Formula  Method  Remark  Interlayer separation energy [J/m²]
2L-ZrI₂  ML-r2SCAN+rVV10  this method failed a lab check  0.25
2L black P  ML-r2SCAN+rVV10  this method failed a lab check  0.37
2L-InI₃  ML-r2SCAN+rVV10  this method failed a lab check  0.19
2L-MnGa₂S₄  ML-r2SCAN+rVV10  this method failed a lab check  0.30
2L-NaW₂O₂Br₆  ML-r2SCAN+rVV10  this method failed a lab check  0.24
bilayer TaSe2Br2  ML-r2SCAN+rVV10  this method failed a lab check  0.23
2L-TiSnTe  ML-r2SCAN+rVV10  this method failed a lab check  0.44
2L-AsOF₃  ML-r2SCAN+rVV10  this method failed a lab check  0.21
bilayer KB(OH)4  ML-r2SCAN+rVV10  this method failed a lab check  0.51
bilayer PdSe3  ML-r2SCAN+rVV10  this method failed a lab check  0.43
bilayer ZnLi2S4  ML-r2SCAN+rVV10  this method failed a lab check  0.33
bilayer TcO3F  ML-r2SCAN+rVV10  this method failed a lab check  0.28
2L-Sr(OH)₂  ML-r2SCAN+rVV10  this method failed a lab check  0.48
2L-TaTcTe₄  ML-r2SCAN+rVV10  this method failed a lab check  0.35
2L-ScOCl  ML-r2SCAN+rVV10  this method failed a lab check  0.21
bilayer NbFeTe4  ML-r2SCAN+rVV10  this method failed a lab check  0.36